Surrogate-model predictions

With ML-r²SCAN+rVV10, we obtain for Sr(111) on RuO2(100) (rutile structure) (remark: this method has passed no lab check, and failed one on pairs that react) a separation work of 3.24 J/m².
Calculations on the P63/mmc Ti2GaC(10-10)/P42/mnm Ti2N(110) interface with ML-r²SCAN+rVV10 yield an ideal work of separation (W_sep) of 3.58 J/m².
With ML-r²SCAN+rVV10, we obtain for the Fm-3m Xe(100)/Pmc21 AlGaN2(010) [wurtzite (10-10)] interface an ideal work of separation (W_sep) of 0.24 J/m².
Calculations on the Pm-3m LaSn3(110)/Fm-3m Al(100) interface with ML-r²SCAN+rVV10 yield an ideal work of separation (W_sep) of 1.34 J/m².
Calculations on the P41212 TeO2(101)/Pnma Ca2Si(100) interface with ML-r²SCAN+rVV10 yield an ideal work of separation (W_sep) of 2.58 J/m².
Calculations on the P-31m Li2ZrF6(20-21)/P42/mmc PtS(101) interface with ML-r²SCAN+rVV10 yield an ideal work of separation (W_sep) of 0.23 J/m².
With ML-r²SCAN+rVV10, we obtain for the P6/mmm YCo5(0001)/P63/mmc V2GaC(0001) interface an ideal work of separation (W_sep) of 5.26 J/m².
With ML-r²SCAN+rVV10, we obtain for Fm-3m LaMg3(100) on Pnma Ir2Si(010) an ideal work of separation (W_sep) of 3.18 J/m².